Machine-learning estimates, not calculations

| Compound | Symmetry | Case | Functional | Remark | Result |
|---|---|---|---|---|---|
| α-Al2O3 | - | complex of the As_Al substitutional defect and an extra N atom between lattice sites at nearest-neighbour separation | ML-HSE06 | - | binding energy of the +1 complex 1.94 eV |
| bixbyite In2O3 | Ia-3 | Mn_i interstitial beside a Na atom occupying an In site | ML-predicted HSE06 | - | stabilization energy of the pair in Na_In(-2) + Mn_i(+3) → Na_In–Mn_i(+1) 3.53 eV |
| 4H-SiC | P63mc | Pt on Si's site next to interstitial F | ML-predicted HSE06 | shallow levels aren't counted | E(-1/-2) − E_VBM 1.99 eV |
| low quartz (SiO2) | - | extra, interstitial Cu atom next to an extra, interstitial H atom | ML-predicted HSE06 | shallow levels aren't counted | ε(+2/0) − E_V 3.42 eV |